Surrogate-model predictions

Within ML-estimated DFT-r2SCAN, migration of the arsenic interstitial in ZnO (space group P6₃mc) (wurtzite, +5 charge state) is found to have a migration barrier of 1.99 eV. Within estimated DFT-r2SCAN, migration of the tantalum interstitial in ZnTe (space group F4̄3m) (zinc-blende, +4 charge state) is found to have a migration barrier of 1.55 eV. Within ML-DFT-r2SCAN, vacancy-assisted diffusion of substitutional fluorine on oxygen sites in SrTiO₃ (space group I4/mcm) (tetragonal, +1 charge state) is found to have a migration barrier of 1.9 eV. Migration of the fluorine interstitial in Si₂N₂O (space group Cmc2₁) (orthorhombic, +1 charge state) was studied in ML-predicted DFT-r2SCAN, where its migration barrier equals 1.38 eV.